Machine-learning estimates for known or invented materials

[ML-r²SCAN] TiIr3 in contact with ZnO(10-10): interfacial energy γ = 0.95 J/m2
[ML-r²SCAN] VN in contact with O-terminated diamond(110): interfacial energy γ = -2.46 J/m2
[ML-r²SCAN] GdSi2 in contact with CdTe(001): interfacial energy γ = -0.46 J/m2
[ML-r²SCAN] VZn3 in contact with 4H-SiC(000-1): interfacial energy γ = 1.61 J/m2
[ML-r²SCAN] Ru2Si in contact with AlGaSb2(001): interfacial energy γ = 0.83 J/m2
[ML-r²SCAN] PdGa in contact with AlN(000-1): interfacial energy γ = 2.03 J/m2
[ML-r²SCAN] HfSn on H-terminated diamond(111): interfacial energy γ = 0.00 J/m2
[ML-r²SCAN] TiAl in contact with Si(111), with S segregated at the interface: interfacial energy γ = 0.02 J/m2
[ML-r²SCAN] Ni2In3 in contact with Si(110): interfacial energy γ = 0.70 J/m2
[ML-r²SCAN] RhSi on ZnTe(001): interfacial energy γ = 1.39 J/m2
[ML-r²SCAN] TiH2 in contact with AlGaAs2(110): interfacial energy γ = 1.07 J/m2
[ML-r²SCAN] Hf2Pd on F-terminated diamond(001): interfacial energy γ = -2.14 J/m2
[ML-r²SCAN] TiAl3 in contact with Ge(111): interfacial energy γ = 1.00 J/m2
[ML-r²SCAN] Fe5Si3 on Si(001), with segregated W: interfacial energy γ = 1.66 J/m2
[ML-r²SCAN] Cu3Se2 on InAlAs2(110): interfacial energy γ = 0.28 J/m2
[ML-r²SCAN] Ni2Si in contact with AlGaN2(0001): interfacial energy γ = 1.99 J/m2
[ML-r²SCAN] LaRh3 in contact with 6H-SiC(000-1): interfacial energy γ = 0.49 J/m2
[ML-r²SCAN] Zr2Rh in contact with AlGaSb2(110): interfacial energy γ = 0.03 J/m2
[ML-r²SCAN] ZrPt3 on CdZnTe2(001): interfacial energy γ = 1.08 J/m2
[ML-r²SCAN] Mo3S4 on diamond(001): interfacial energy γ = 4.26 J/m2
[ML-r²SCAN] Nb on Ga2AsSb(001): interfacial energy γ = 0.20 J/m2
[ML-r²SCAN] Er3Si5 in contact with AlN(10-10): interfacial energy γ = 1.33 J/m2
[ML-r²SCAN] ScSn2 on 6H-SiC(0001): interfacial energy γ = 1.26 J/m2
[ML-r²SCAN] La3S4 in contact with ZnTe(110): interfacial energy γ = 0.18 J/m2
[ML-r²SCAN] NbRh on CdS(10-10): interfacial energy γ = 0.41 J/m2
[ML-r²SCAN] Mg3La in contact with AlSb(001): interfacial energy γ = -0.51 J/m2
[ML-r²SCAN] NbGe2 in contact with GaP(001): interfacial energy γ = 1.16 J/m2
[ML-r²SCAN] Pd2B in contact with Si(001): interfacial energy γ = 0.11 J/m2
[ML-r²SCAN] Fe3Si on diamond(111): interfacial energy γ = 4.09 J/m2
[ML-r²SCAN] Sr in contact with AlN(10-10): interfacial energy γ = 1.43 J/m2
[ML-r²SCAN] PtBi2 in contact with AlGaAs2(001): interfacial energy γ = 0.84 J/m2
[ML-r²SCAN] W in contact with Ge(110): interfacial energy γ = 1.83 J/m2